Estimated by a model fitted to DFT

ML-estimated r2SCAN gives Pd_int(+2) in AlN (wurtzite) a migration barrier of 1.61 eV.
surrogate r2SCAN predicts that the O interstitial with charge 0 in diamond has a hopping barrier for long-range diffusion of 3.51 eV.
estimated HSE06 predicts that F on O's site next to interstitial Cu in alpha-Al2O3 has a binding energy, neutral complex from neutral partners of 3.06 eV.
estimated HSE06 predicts that a N_O substitution next to a hafnium atom at an interstitial site in HfO2 [Pca21] has a neutral complex dissociation energy of 3.43 eV.